Estimated by a model fitted to DFT

HfO₂ (Pca2₁), S(O)–C(O) center | ML-HSE06 (remark: shallow levels aren't counted) | (4+/2+) thermodynamic transition level above the valence band edge: 2.64 eV